ML estimates for real and hypothetical materials:

monolayer GaSe/V(100) interface
functional: ML-r2SCAN+rVV10 with HSE06 band edges
remark: this method failed a lab check
electron barrier: 1.80 eV

Ti4CP2N in P-3m1
functional: ML-DFT (r2SCAN)
formation energy: -1.34 eV per atom